Estimated by a model fitted to DFT

At the estimated r²SCAN+rVV10 level, a DyCl3 (021)/V2MoO8 (010) stack shows an interface separation energy of 0.3 J m-2.
According to estimated r²SCAN+rVV10, the SnO2 (101) (rutile type)/Ba (110) interface (remark: this method failed a lab check: a work of adhesion's change between two substrates) has a work of interfacial separation per unit area of 3.55 J m-2.
At the estimated r²SCAN+rVV10 level, a TmAu (110)/GdScO3 (001) stack (remark: this method failed a lab check: work of separation) shows an interface separation energy of 1.77 J m-2.
According to estimated r²SCAN+rVV10, a Co2FeSi (100)/HoHg (100) stack has an interface separation energy of 3.6 J m-2.
At the estimated r²SCAN+rVV10 level, Fddd TiGe2(010) on Im-3m Li(110) shows an interface separation energy of 1.64 J m-2.
According to estimated r²SCAN+rVV10, a TbTe (100)/Ba2ZnN2 (101) stack (remark: this method failed a lab check: work of separation) has an interface separation energy of 0.81 J m-2.
According to estimated r²SCAN+rVV10, a hexagonal MoS2 (0001)/SrTa4O11 (10-12) stack has an interface separation energy of 0.36 J m-2.
According to estimated r²SCAN+rVV10, a hexagonal YSi2 (10-11)/Ni3N (0001) stack has an interface separation energy of 3.54 J m-2.
At the estimated r²SCAN+rVV10 level, a Mo2GaC (0001)/Co2AlSi2 (0001) stack shows an interface separation energy of 4.58 J m-2.
At the estimated r²SCAN+rVV10 level, a MgTi2O5 (001)/AlGaN2 (100) [wurtzite (11-20)] stack shows an interface separation energy of 1.53 J m-2.
At the estimated r²SCAN+rVV10 level, a PrB6 (111)/YNi2 (111) stack shows an interface separation energy of 2.67 J m-2.
According to estimated r²SCAN+rVV10, an A15 W (111)/Fe (110) stack has an interface separation energy of 5.2 J m-2.
At the estimated r²SCAN+rVV10 level, a Re (10-11)/TaO2 (101) stack shows an interface separation energy of 3.84 J m-2.
At the estimated r²SCAN+rVV10 level, a cubic C (111)/t-ZrO2 (100) stack shows an interface separation energy of 0.55 J m-2.
At the estimated r²SCAN+rVV10 level, an YbHg (111)/AlN (10-10) stack (remark: this method failed a lab check: work of separation) shows an interface separation energy of 1.88 J m-2.
According to estimated r²SCAN+rVV10, a PdGe (101)/InBi (001) stack has an interface separation energy of 1 J m-2.
At the estimated r²SCAN+rVV10 level, a body-centered cubic W (100)/TiIr3 (100) stack shows an interface separation energy of 6.36 J m-2.
At the estimated r²SCAN+rVV10 level, Pmn21 WTe2(001) on Fm-3m Rh(111) shows an interface separation energy of 1.66 J m-2.
According to estimated r²SCAN+rVV10, a GdInO3 (11-20)/Sr2B2O5 (100) stack has an interface separation energy of 0.85 J m-2.
According to estimated r²SCAN+rVV10, the Sr-terminated SrSnO3 (010) (orthorhombic perovskite type)/Li (110) interface (remark: this method failed a lab check: a work of adhesion's change between two substrates) has a work of interfacial separation per unit area of 1.09 J m-2.
At the estimated r²SCAN+rVV10 level, a MgPd (100)/LaTe (100) stack shows an interface separation energy of 2.12 J m-2.
At the estimated r²SCAN+rVV10 level, the MoO3 (100) (molybdite type)/V (110) interface (remark: this method failed a lab check: a work of adhesion's change between two substrates) shows a work of interfacial separation per unit area of 4.15 J m-2.
According to estimated r²SCAN+rVV10, a MoGe2 (101)/NaN3 (01-12) stack (remark: this method failed a lab check: work of separation) has an interface separation energy of 0.79 J m-2.
According to estimated r²SCAN+rVV10, a NbO (100)/LiZn (100) stack has an interface separation energy of 3.24 J m-2.
According to estimated r²SCAN+rVV10, the YTaO4 (−111) (M′-fergusonite type)/Sc (0001) interface (remark: this method failed a lab check: a work of adhesion's change between two substrates) has a work of interfacial separation per unit area of 2.15 J m-2.
According to estimated r²SCAN+rVV10, P6/mmm BaAg5(0001) on Pm-3n V3Sn(100) has an interface separation energy of 2.16 J m-2.
At the estimated r²SCAN+rVV10 level, a ZrSi2 (001)/Ni3N (11-21) stack shows an interface separation energy of 3.64 J m-2.
At the estimated r²SCAN+rVV10 level, a Nd (0001)/V3B4 (110) stack shows an interface separation energy of 3.36 J m-2.
At the estimated r²SCAN+rVV10 level, Pna21 CdP2(110) on P63mc ZnO(11-20) shows an interface separation energy of 0.73 J m-2.
According to estimated r²SCAN+rVV10, a monoclinic HfZrO4 (102) [ferroelectric hafnia (210)]/CaSnF6 (01-12) stack has an interface separation energy of 0.98 J m-2.
According to estimated r²SCAN+rVV10, an AlInP2 (100) [zincblende (110)]/Co3O4 (111) stack has an interface separation energy of 2.16 J m-2.
At the estimated r²SCAN+rVV10 level, a Ta2C (0001)/orthorhombic CaSnO3 (100) stack (remark: this method failed a lab check: work of separation) shows an interface separation energy of 3.66 J m-2.